Machine-learning estimates, not calculations

- Pm-3m NbO(100) on Ccce AuSn4(010): ML-estimated r2SCAN+rVV10 work of separation 2.06 J/m²
- P63/m Ti3Se4(11-20) on Pnma PtGe(001): ML-estimated r2SCAN+rVV10 work of separation 0.88 J/m²